ruthenium silver silicide Ru2AgSi (space group No. 123) | ML-r2SCAN | elastic modulus c11 356 GPa
intermetallic YAg8Zn4 (space group No. 139) | ML-r2SCAN | elastic modulus c11 146 GPa
Sr4Al6O12(MoO4) (space group No. 217) | ML-r2SCAN | elastic modulus c11 135 GPa
intermetallic Zr2CuZn3 (space group No. 25) | ML-r2SCAN | elastic modulus c11 198 GPa
intermetallic SnMg2Pd2 (space group No. 139) | ML-r2SCAN | elastic modulus c11 124 GPa
Ba12GaSb3S20 (space group No. 6) | ML-r2SCAN+rVV10 | elastic modulus c11 69 GPa
WCl3OF (space group No. 191) | ML-r2SCAN+rVV10 | elastic modulus c11 28 GPa
cobalt rhodium antimonide CoRhSb2 (space group No. 26) | ML-r2SCAN | elastic modulus c11 200 GPa
intermetallic CoRuSn4 (space group No. 97) | ML-r2SCAN | elastic modulus c11 202 GPa
intermetallic NiPdIn4 (space group No. 12) | ML-r2SCAN | elastic modulus c11 118 GPa
intermetallic SrCaPt2Cu2 (space group No. 164) | ML-r2SCAN | elastic modulus c11 150 GPa
lanthanum calcium nickel phosphide LaCaNi2P2 (space group No. 164) | ML-r2SCAN | elastic modulus c11 197 GPa